ML-r2SCAN+rVV10 predicts that Cu3(SeO3)2Br2 (#12) has a valence-band hole effective mass of 2.71 m_e.

ML-r2SCAN+rVV10 gives Rb3Bi3CeS8 (#166) a valence-band hole effective mass of 1.45 m_e.

ML-r2SCAN, averaged at 300 K, over all directions predicts that CdH9C7O2F2 (#8) has a mean hole effective mass mh* of 5.5 m_e.

ML-r2SCAN predicts that Sr3La3Zn2RuO12 (#5) has a valence-band hole effective mass of 3.17 m_e.

ML-r2SCAN predicts that Ta4Ir5Sb5 (#82) has a valence-band hole effective mass of 1.22 m_e.

ML-r2SCAN+rVV10 predicts that Cs6SrTh2UAl2Se12 (#15) has a valence-band hole effective mass of 8.3 m_e.

ML-r2SCAN gives HgNi6O7 (#43) a valence-band hole effective mass of 2.16 m_e.

ML-r2SCAN+rVV10 gives Ca3Pb4S7 (C2/m) a valence-band hole effective mass of 0.46 m_e.

ML-r2SCAN+U gives Li5Cr3FeTe6RhO22 (I-42d) a valence-band hole effective mass of 25.8 m_e.

ML-r2SCAN+rVV10 predicts that Zr4Al3W5Cl9O20 (P21/c) has a valence-band hole effective mass of 10.1 m_e.

ML-r2SCAN+U+rVV10 gives KAgFeBr4 (#4) a valence-band hole effective mass of 7.5 m_e.

ML-r2SCAN+U predicts that ZnVO(PO4) (#15) has a valence-band hole effective mass of 3.3 m_e.

ML-r2SCAN gives Bi15GaZr8O40 (P1) a valence-band hole effective mass of 3.4 m_e.

ML-r2SCAN+U predicts that InCrTeO6 (#163) has a valence-band hole effective mass of 7.6 m_e.

ML-r2SCAN gives HfZnCdSiO6 (#1) a valence-band hole effective mass of 3.7 m_e.

ML-r2SCAN+rVV10 predicts that C3H7NO7Sr (P212121) has a valence-band hole effective mass of 10.3 m_e.

ML-r2SCAN+rVV10 predicts that YThAsTe2 (#11) has a valence-band hole effective mass of 0.73 m_e.

ML-r2SCAN predicts that InGa5S6 (#8) has a valence-band hole effective mass of 1.00 m_e.

ML-r2SCAN predicts that Na4CaP6O18 (#15) has a valence-band hole effective mass of 16.2 m_e.

ML-r2SCAN gives baryte (BaSO4) a valence-band hole effective mass of 6.2 m_e.

ML-r2SCAN+rVV10 predicts that CaGa2I6 (#146) has a valence-band hole effective mass of 2.36 m_e.

ML-r2SCAN+rVV10 predicts that Te14H11NO2 (#2) has a valence-band hole effective mass of 1.15 m_e.

ML-r2SCAN+rVV10 gives CH3LiO3 (Pna21) a valence-band hole effective mass of 11.6 m_e.

ML-r2SCAN gives Li14P2O3N6 (P-3) a valence-band hole effective mass of 3.3 m_e.